Estimated by a model fitted to DFT

Crystal; Functional; Remark; Result
Al(111)–fluorite-structured CoSi2(111) interface; surrogate r²SCAN+rVV10; this method has passed no lab check, and failed one on pairs that react; ideal work of separation (W_sep) 2.34 J/m2
Pnma SrZrO3(010) on Fd-3m MgAl2O4(100); surrogate r²SCAN+rVV10; -; separation work 2.41 J/m2
Si(111) on InVO4(010); surrogate r²SCAN+rVV10; -; separation work 2.27 J/m2
MgF2(100) on cubic ZnS(110); surrogate r²SCAN+rVV10; -; separation work 0.31 J/m2
Tl(0001) on LaOCl(001) (matlockite structure); surrogate r²SCAN+rVV10; this method failed a lab check: a work of adhesion's change between two substrates; ideal work of separation (W_sep) 0.34 J/m2
hexagonal BN(0001) on RbI(100); surrogate r²SCAN+rVV10; -; separation work 0.25 J/m2
NdPt2(110) on Fe(100); surrogate r²SCAN+rVV10; -; separation work 3.3 J/m2
Al(110) on LaAsTe(001); surrogate r²SCAN+rVV10; this method failed a lab check: work of separation; separation work 0.99 J/m2
Cmcm Pd3Te2(010) on P42/mnm MoO2(001); surrogate r²SCAN+rVV10; -; separation work 1.32 J/m2
P63/mmc Ti2GaN(0001) on F-43m CdSe(100); surrogate r²SCAN+rVV10; this method failed a lab check: work of separation; separation work 2.69 J/m2
Fe4N(110) on ThRh3(100); surrogate r²SCAN+rVV10; -; separation work 4.68 J/m2
tetragonal MoO2(100) on hexagonal NbN(10-11); surrogate r²SCAN+rVV10; -; separation work 3.01 J/m2